Compound	Functional	Φ_Bn [eV]
Al (111)/Sr-terminated SrZrO3 (101) stack	ML-r2SCAN+rVV10 with HSE06 band edges	0.88
Sb (0001)/Li2SiO3 (100) stack	ML-r2SCAN+rVV10 with HSE06 band edges	4.39
W (110)/Pb-terminated PbTiO3 (100) stack	ML-r2SCAN+rVV10 with HSE06 band edges	0.67
Mo (110)/YAlO3 (001) stack	ML-r2SCAN+rVV10 with HSE06 band edges	3.03
Mo(110) on Si2N2O(110) (sinoite structure)	ML-r2SCAN+rVV10 with HSE06 band edges	3.81
Sc (0001)/baddeleyite-structured ZrO2 (111) stack	ML-r2SCAN+rVV10 with HSE06 band edges	0.75
Pb (001)/BaO-terminated BaTiO3 (001) stack	ML-r2SCAN+rVV10 with HSE06 band edges	2.10
Zr (0001)/ZnF2 (100) stack	ML-r2SCAN+rVV10 with HSE06 band edges	1.00
Nb(110) on ScN(001) (rock salt structure)	ML-r2SCAN+rVV10 with HSE06 band edges	-0.43
Al (111)/Cu2O (111) stack	ML-r2SCAN+rVV10 with HSE06 band edges	0.84
Re(0001) on SiO2(0001) (quartz structure)	ML-r2SCAN+rVV10 with HSE06 band edges	2.69
Pd(001) on SrO(001) (rock salt structure)	ML-r2SCAN+rVV10 with HSE06 band edges	2.67
RuAl(110) on YF3(111) (β-YF3 structure)	ML-r2SCAN+rVV10 with HSE06 band edges	3.97
Na (110)/corundum-structured Al2O3 (11−20) stack	ML-r2SCAN+rVV10 with HSE06 band edges	2.29
Nb (110)/La2SiO5 (−101) stack	ML-r2SCAN+rVV10 with HSE06 band edges	1.94
CuAu(101) on LiAlO2(100) (γ-LiAlO2 structure)	ML-r2SCAN+rVV10 with HSE06 band edges	2.82
Co (0001)/Ti-terminated PbTiO3 (100) stack	ML-r2SCAN+rVV10 with HSE06 band edges	0.80
Sb(0001) on Sb2O3(100) (valentinite structure)	ML-r2SCAN+rVV10 with HSE06 band edges	1.55
Pt (001)/HfGeO4 (001) stack	ML-r2SCAN+rVV10 with HSE06 band edges	2.46
Al(001) on LaAlO3(11−20) (rhombohedral perovskite structure)	ML-r2SCAN+rVV10 with HSE06 band edges	1.05
TiN(001) on SrO(001) (rock salt structure)	ML-r2SCAN+rVV10 with HSE06 band edges	1.39
Cu3Au (111)/ThO2 (111) stack	ML-r2SCAN+rVV10 with HSE06 band edges	2.74
Au (001)/MoO3 (100) stack	ML-r2SCAN+rVV10 with HSE06 band edges	0.41
Tl (0001)/LaOBr (001) stack	ML-r2SCAN+rVV10 with HSE06 band edges	1.00